Machine-learning estimates, not calculations

With ML-r2SCAN+rVV10, we obtain for a Ba2ZnAs2(010)/Sr4P2O(001) stack a work of separation W_sep of 1.11 J/m2.
With ML-r2SCAN+rVV10, we obtain for Cu(001) bonded to W2C(101) (remark: this method has passed no lab check, and failed one on pairs that react) a work of separation W_sep of 3.43 J/m2.